| Compound | Method | Remark | Conduction-edge offset (barrier for electrons) [eV] |
|---|---|---|---|
| amorphous Sm2O3 on InP | ML-r²SCAN with hybrid band edges | a learned potential made the glass; this method failed a lab check; 4f levels left out | 2.11 |